These calculated values have been blurred a little, so none is exact

Crystal & Case & Method & Remark & Binding energy (positive if they attract) (F_O(+1) + v_Hf(-4) → F_O–v_Hf(-3)) [eV] \\
\hline
ferroelectric orthorhombic hafnia & fluorine–vacancy complex (FO–VHf) & approximate HSE & F_O–v_Hf can rearrange into a lower defect; v_Hf(-4) may not be converged; v_Hf can rearrange into a lower defect & 1.4 \\